Estimates, from a fitted model

# ML-estimated cell parameter c [Å]; ML-estimated modulus of compression [GPa]; ML-estimated hardness [gigapascals]
Nb0.9Mo0.1B2 (P6/mmm) | 3.928 293 25.0
Ru7La2Si8 (P42/m) | 6.91 169 10.3
I3Co29Ge4C10 (P4/nmm) | 7.31 173 9.5
BaHf2Ge2 (I4/mmm) | 12.51 68 4.61
CaAs2Pt2 (P4/nmm) | 10.00 115 3.65
Ti4.944Si2.336Ge0.4Al0.32 (P63/mcm) | 5.67 136 12.5
Ca0.33Sr0.67Co1.92As2 (I4/mmm) | 12.24 64 5.2
Zn2Y2SiO7 (P-421m) | 5.56 146 9.3
Pt2Co3Er (P6/mmm) | 4.218 171 4.38
Sn2Y2S5 (P-3m1) | 13.54 45.7 1.79
Zn6Sm2Si3 (P-62m) | 4.557 85 5.5
SrLuAl2Si2N5O2 (P63mc) | 11.44 152 13.5
TlNd4SbS9 (P43212) | 9.89 56 2.99
Fe2AsO5 (I41/amd) | 12.55 134 6.3
NaC8 (P6222) | 8.06 97 13.7
Bi3TeBr (R3m) | 29.14 32.1 0.71
Fe14Sm2O3 (R-3m) | 11.60 129 6.7
Zn2Mo2.88W0.12O8 (P63mc) | 9.90 171 8.2
Ru2MgBa3O9 (P63/mmc) | 12.93 113 8.1
Sr3Ga1.2Co0.8O6 (R-3c) | 12.32 131 7.3
Pt2HgS3 (P41212) | 7.15 84 2.54
Nb2SB0.27C0.73 (P63/mmc) | 12.98 199 8.5
NiTmAs2 (P4/nmm) | 9.06 103 3.85
ScH3CSi3 (P63/m) | 6.35 42.8 4.73